Machine-learning estimates, not calculations

P63/mcm Y5Ge3(0001) on P-6m2 WC(10-10) by ML-estimated r2SCAN+rVV10 => interface separation energy 2.93 J/m²
Rh(001) on Sn-ended Ti2SnC(0001) (211 MAX structure) by ML-estimated r2SCAN+rVV10 (remark: this method has passed no lab check, and failed one on pairs that react) => work of interfacial separation per unit area 4.31 J/m²
Cmcm YGe(010) on Cmcm BaCu4S3(011) by ML-estimated r2SCAN+rVV10 (remark: this method failed a lab check: work of separation) => interface separation energy 1.69 J/m²
cubic Ge(100) covered by orthorhombic KAs(001) by ML-estimated r2SCAN+rVV10 => interface separation energy 0.72 J/m²
cubic Mg2Si(111) covered by rhombohedral YOF(01-12) by ML-estimated r2SCAN+rVV10 => interface separation energy 0.88 J/m²
cubic LuNiSb(100) covered by tetragonal PrOCl(001) by ML-estimated r2SCAN+rVV10 => interface separation energy 0.54 J/m²
W(110)–ZrSiO4(101) (zircon type) interface by ML-estimated r2SCAN+rVV10 (remark: this method failed a lab check: a work of adhesion's change between two substrates) => work of interfacial separation per unit area 1.66 J/m²
Fm-3m Au(110) on Pnma NdScO3(100) by ML-estimated r2SCAN+rVV10 (remark: this method failed a lab check: work of separation) => interface separation energy 1.15 J/m²
Bi(0001)–Si3N4(0001) (β-silicon nitride structure) interface by ML-estimated r2SCAN+rVV10 (remark: this method failed its lab check) => work of interfacial separation per unit area 0.49 J/m²
rhombohedral GeSb2Te4(0001) covered by trigonal SiTe2(0001) by ML-estimated r2SCAN+rVV10 (remark: this method failed a lab check: work of separation) => interface separation energy 0.25 J/m²
Pmmn RuB2(100) on Im-3m Cr(100) by ML-estimated r2SCAN+rVV10 => interface separation energy 4.31 J/m²
cubic GaAs(100) covered by cubic Fe3Al(100) by ML-estimated r2SCAN+rVV10 (remark: this method failed a lab check: work of separation) => interface separation energy 2.95 J/m²
orthorhombic Si2N2O(010) covered by orthorhombic Mg2SiO4(100) by ML-estimated r2SCAN+rVV10 => interface separation energy 2.54 J/m²
trigonal AlAsO4(0001) covered by tetragonal Ta2Ni(110) by ML-estimated r2SCAN+rVV10 (remark: this method failed a lab check: work of separation) => interface separation energy 3.76 J/m²
tetragonal Ni2B(101) covered by cubic Pt(110) by ML-estimated r2SCAN+rVV10 => interface separation energy 4.68 J/m²
cubic TiW(100) [bcc (100)] covered by tetragonal Nb3B2(100) by ML-estimated r2SCAN+rVV10 => interface separation energy 5.25 J/m²
Fm-3m Pd(100) on Pbam Ca2SnO4(010) by ML-estimated r2SCAN+rVV10 (remark: this method failed a lab check: work of separation) => interface separation energy 1.72 J/m²
cubic RbI(100) covered by hexagonal TaGe2(10-11) by ML-estimated r2SCAN+rVV10 (remark: this method failed a lab check: work of separation) => interface separation energy 0.34 J/m²
Fm-3m BaF2(110) on Fd-3m La2Hf2O7(110) by ML-estimated r2SCAN+rVV10 => interface separation energy 0.69 J/m²
Pnnm PtGe2(110) on Fm-3m Cu(100) by ML-estimated r2SCAN+rVV10 => interface separation energy 2.28 J/m²
P63/mmc Ru(10-10) on I4/mcm TiSb2(110) by ML-estimated r2SCAN+rVV10 => interface separation energy 3.59 J/m²
Ce(111)–Ti-terminated CaTiO3(010) (orthorhombic perovskite type) interface by ML-estimated r2SCAN+rVV10 (remark: this method failed a lab check: a work of adhesion's change between two substrates) => work of interfacial separation per unit area 2.27 J/m²
P63/mmc Pt2Si3(0001) on Pm-3n V3Ge(111) by ML-estimated r2SCAN+rVV10 => interface separation energy 4.47 J/m²
cubic SiC2N4(111) covered by cubic PdCu3(111) by ML-estimated r2SCAN+rVV10 (remark: this method failed a lab check: work of separation) => interface separation energy 1.34 J/m²
tetragonal HgCdTe2(100) [zincblende (110)] covered by orthorhombic PtGe2(101) by ML-estimated r2SCAN+rVV10 (remark: this method failed a lab check: work of separation) => interface separation energy 0.85 J/m²
rhombohedral CaCO3(10-14) covered by cubic Cu3NbS4(100) by ML-estimated r2SCAN+rVV10 => interface separation energy 0.64 J/m²
rhombohedral RbSmO2(10-14) covered by cubic NdPt2(110) by ML-estimated r2SCAN+rVV10 (remark: this method failed a lab check: work of separation) => interface separation energy 1.25 J/m²
cubic CsPbBr3(100) covered by cubic Ag(100) by ML-estimated r2SCAN+rVV10 (remark: this method failed a lab check: work of separation) => interface separation energy 0.65 J/m²
cubic KTaO3(110) covered by tetragonal CuGaSe2(110) by ML-estimated r2SCAN+rVV10 => interface separation energy 0.96 J/m²
tetragonal Cu2CdSiTe4(103) covered by cubic FeSi(110) by ML-estimated r2SCAN+rVV10 => interface separation energy 1.39 J/m²
Ce(111)–ZnF2(110) (rutile type) interface by ML-estimated r2SCAN+rVV10 (remark: this method failed a lab check: a work of adhesion's change between two substrates) => work of interfacial separation per unit area 1.64 J/m²
hexagonal YSF(0001) covered by tetragonal NbP(101) by ML-estimated r2SCAN+rVV10 (remark: this method failed a lab check: work of separation) => interface separation energy 0.95 J/m²